Output of a DFT surrogate for possibly hypothetical materials

We ran ML-r²SCAN on GaCeBaS$_4$ (P$\bar{1}$) and found that its CBM effective mass is 9 mₑ.
We ran ML-r²SCAN on the TiC/Si (111) contact, with P segregation and found that its interface energy is 0.6 J/m^2.